These calculated values have been blurred a little, so none is exact

approximate HSE06 predicts that interstitial Au with charge +3 in HfO2 (polar orthorhombic) has a migration barrier (along [0 0 1]) of 1.85 eV.
approximate HSE06 gives Ga on Zr's site next to Ta on Zr's site in monoclinic ZrO2 [P21/c] (remark: the host may rearrange around Ga_Zr–Ta_Zr(+2)) a +2/+1 thermodynamic level (from VBM) of 1.1 eV.